| compound | functional | remark | electron barrier [eV] |
|---|---|---|---|
| P63/mmc WB2(0001) on P42/mmc PtS(101) | ML-r2SCAN+rVV10 with HSE06 band edges | this method failed a lab check | 0.79 |
| hexagonal Mg(0001)/cubic CdTe(110) Schottky contact | ML-r2SCAN+rVV10 with HSE06 band edges | this method failed a lab check | 0.11 |
| hexagonal NiSb(10-10)/FeSr$_2$(010) (Pnnm) Schottky contact | ML-r2SCAN+rVV10 with HSE06 band edges | this method failed a lab check | 0.56 |
| P21/m HfTe3(10-1) on Fm-3m SrO(100), fit 2 | ML-r2SCAN+rVV10 with HSE06 band edges | this method failed a lab check | 3.15 |